Machine-learned estimates follow: all values approximate what the named method would give, and none is a calculation or measurement. Some random noise has been added.

The ML-predicted hybrid DFT (HSE06) result for the E$_{b}$ (> 0 is attractive) for neutral defects of the Li-Mo pair (Li$_{\mathrm{i}}$–Mo$_{\mathrm{i}}$) in GaP (gallium(III) phosphide) is 1.0 eV.
Going by ML-predicted hybrid DFT (HSE06), the association energy for neutral pair from neutral constituents (> 0 is attractive) for H on O's site next to interstitial Fe in monoclinic ZrO2 (P21/c) should be 2.6 eV.
The ML-predicted hybrid DFT (HSE06) prediction for the pair binding energy (positive = bound) for neutral pair from neutral constituents of an Al–W defect pair (Al_i–W_Y) in C-type Y2O3 is 1.03 eV.
Here the complex binding energy (isolated defects minus complex) for neutral pair from neutral constituents for hafnium at the silicon position next to tin at the silicon position in 4H-SiC is given by ML-predicted hybrid DFT (HSE06) as 0.2 eV.
Here the binding energy (positive if they attract) (between neutral defects) for a nearest-neighbor P_S–Cᵢ pair in 2H-tungsten disulfide is given by ML-predicted hybrid DFT (HSE06) as 0.4 eV.
